According to ML-DFT-r2SCAN, BaCu13 (Fm-3c) has a reflectance at a wavelength of 633 nm of 65.7 %.
At the ML-DFT-r2SCAN level, monoclinic Ag3Ca2Sn2 (C2/m, No. 12) shows a ratio of bulk modulus to shear modulus of 2.19.
At the ML-r²SCAN+D4 level, rhombohedral In4LuO4Sc (R-3m, No. 166) shows a net magnetic moment μ of 0.000 μB per atom.
According to ML-DFT-r2SCAN, monoclinic Ca2LaRu18Y6 (Cm, No. 8) has a net magnetic moment μ of 0.007 μB per atom.
According to ML-DFT-r2SCAN, Tl3Cl2Br (Immm) has a r2SCAN band gap without spin-orbit coupling of 2.54 eV.
At the ML-DFT-r2SCAN level, ZrPd8Al2 (Immm) shows an ε2^inter(1 eV) of 30.5.
According to ML-r²SCAN+rVV10 and r²SCAN, monoclinic AgAl2Se2Te2Zn (C2, No. 5) has a largest shear piezoelectric strain coefficient of 3.9 pC/N.
According to ML-DFT-r2SCAN, SrH2V4O12 (P21/c) (at 300 K) has a four-phonon share of heat-carrying phonon scattering in per cent of 21.7.
At the ML-r²SCAN+rVV10 shifted to the HSE06 gap level, triclinic BrC14Cl19Se2 (P-1, No. 2) shows an ideal solar cell efficiency for a 0.5 μm thick absorber with direct absorption only of 1.9 %.
According to ML-DFT-r2SCAN, monoclinic AuGeZn2 (P2_1/m, No. 11) has a cohesive energy per atom of 2.55 eV per atom.
At the ML-DFT-r2SCAN level, orthorhombic As2CuPd5 (Immm, No. 71) shows a visible transmittance T_vis at a film thickness of 10 nm of 30.0 %.
According to ML-DFT-r2SCAN, tetragonal CoIn11NiY2Zn11 (P4_2/mmc, No. 131) has an elastic stiffness C66 of 33.4 GPa.